These calculated values have been blurred a little, so none is exact

Q: What does approximate HSE06 give for N on O's site in theta-Al2O3 (C2/m)?
A: The 0/-1 ionization level above the VBM is 3.2 eV.

Task: estimate the approximate HSE06 result for a vacancy on the N site beside Ti replacing a Si atom in β-Si3N4 (P63/m).
Answer: transition level for -1/-2 relative to the VBM 3.78 eV

Q: What does approximate HSE06 give for As on Si's site next to interstitial O in α-quartz SiO2 (P3221) (remark: the host may rearrange around As_Si–O_i(-3); As_Si–O_i(-3) may not be converged)?
A: The -1/-3 ionization level above the VBM is 6.7 eV.

Q: What does approximate HSE06 give for substitutional Ti on the Al site adjacent to the Sc_Al substitutional defect in wurtzite AlN (P63mc)?
A: The transition level above valence band (0/-1) is 5.21 eV.